At the ML model of a dielectric-dependent hybrid+SOC level, β-Al0.5In0.5GaO3/β-In0.25Ga1.75O3 on β-AlGaO3(−201) (remark: this method failed a lab check) shows a conduction-band edge of β-In0.25Ga1.75O3 above that of β-Al0.5In0.5GaO3 of -0.10 eV.
At the ML model of a dielectric-dependent hybrid+SOC level, the junction between β-Al1.25In0.25Ga0.5O3 and β-(Al0.75Ga0.25)2O3, (−201) orientation, at the in-plane lattice constant of β-In0.25Ga1.75O3 (remark: this method failed a lab check) shows a conduction-band edge of β-Al1.5Ga0.5O3 above that of β-Al1.25In0.25Ga0.5O3 of 0.37 eV.
At the ML model of a dielectric-dependent hybrid+SOC level, the junction between β-Al0.5In0.25Ga1.25O3 and β-Al0.5In0.5GaO3, (010) orientation, at the in-plane lattice constant of β-Al0.5In0.25Ga1.25O3 (remark: this method failed a lab check) shows a conduction-band edge of β-Al0.5In0.5GaO3 above that of β-Al0.5In0.25Ga1.25O3 of -0.32 eV.
At the ML model of a dielectric-dependent hybrid+SOC level, the junction between Ba0.5Pb0.5Hf0.75Ti0.25O3 and lead hafnate, (001) orientation, at the in-plane lattice constant of BaSn0.5Ti0.5O3 (remark: this method failed a lab check) shows a conduction-band edge of PbHfO3 above that of Ba0.5Pb0.5Hf0.75Ti0.25O3 of -0.10 eV.